Ca2EuAl4H3O11 (space group P21) was studied in ML-DFT (r2SCAN), where its average electron effective mass equals 28 m₀. Within ML-r²SCAN+rVV10, Li10Br7ClF2 (space group Immm) is found to have an average electron effective mass of 0.45 m₀. RbNa2RhH6 (space group P-3m1) was studied in ML-DFT (r2SCAN), where its average electron effective mass equals 0.71 m₀. KMg(NH)(NH2) (space group Pnma) was studied in ML-r²SCAN+rVV10, where its average electron effective mass equals 0.41 m₀. Within ML-HSE06 with spin-orbit coupling where it matters, over all directions, MnBe2S3 (space group P63cm) (carriers: electrons) is found to have an average electron effective mass of 1.34 m₀. Ba4Nd2Cd3Se10 (space group Cmc21) was studied in ML-r²SCAN+rVV10, where its average electron effective mass equals 0.41 m₀. La3AgGeS7 (space group P63) was studied in ML-DFT (r2SCAN), where its average electron effective mass equals 1.12 m₀. Cs2BaTa2O7 (space group I4/mmm) was studied in ML-r²SCAN+rVV10, where its average electron effective mass equals 0.51 m₀. Mg3Ge2O7 (space group Cmc21) was studied in ML-DFT (r2SCAN), where its average electron effective mass equals 0.36 m₀. In2SiF6 (space group P-3m1) was studied in ML-DFT (r2SCAN), where its average electron effective mass equals 0.63 m₀. Rb2PdH4 (space group P42/mnm) was studied in ML-DFT (r2SCAN), where its average electron effective mass equals 1.15 m₀. Within ML-DFT (r2SCAN), Zr3Pd4Sb4 (space group P-43m) is found to have an average electron effective mass of 0.80 m₀. Within ML-DFT (r2SCAN), Zr(N3)Br (space group Pnma) is found to have an average electron effective mass of 1.40 m₀. Within ML-r²SCAN+rVV10, In6Si2BiF19 (space group Cm) is found to have an average electron effective mass of 1.38 m₀. Within ML-r²SCAN+rVV10, Sr2Ca4HgGe2Te10 (space group P42/mnm) is found to have an average electron effective mass of 0.37 m₀. Within ML-r²SCAN+rVV10, C19H20PuVO3 (space group P1) is found to have an average electron effective mass of 23.9 m₀.